ML-r2SCAN meta-GGA gives LaMg4Ti2Ge5N13 in P1 a hole mass of 3.0 m_e.
ML-HSE06 with spin-orbit coupling where it matters, averaged at 300 K, over all directions predicts that Be2SeO in P63mc has a mean hole mass in HSE06 of 0.7 mₑ.
ML-r²SCAN+rVV10 gives C13H9NO6 in P-1 a hole mass of 9 m_e.
ML-r²SCAN+U gives NiPd3O6 in Cmmm a hole mass of 1.4 m_e.
ML-r2SCAN meta-GGA predicts that Bi3Si2O8Cl in C2/c has a hole mass of 2.3 m_e.
ML-r2SCAN meta-GGA gives NaMg6GaO8 in Fm-3m a hole mass of 2.8 m_e.
ML-r²SCAN+rVV10 gives NaBiBe2Br8 in R-3 a hole mass of 5 m_e.
ML-r²SCAN+rVV10 predicts that C13H11SiO5 in P-1 has a hole mass of 7 m_e.
ML-r²SCAN+U predicts that Zn2Ca3O8 in C2/m has a hole mass of 2.7 m_e.
ML-r²SCAN+rVV10 predicts that Tl2Cd3Te4 in C2/c has a hole mass of 0.6 m_e.
ML-HSE06 with spin-orbit coupling where it matters, averaged at 300 K, over all directions predicts that HgAl4Sb4Se in R3m has a mean hole mass in HSE06 of 0.4 mₑ.
ML-r2SCAN meta-GGA gives Zn2Sc2O5 in C2/c a hole mass of 2.0 m_e.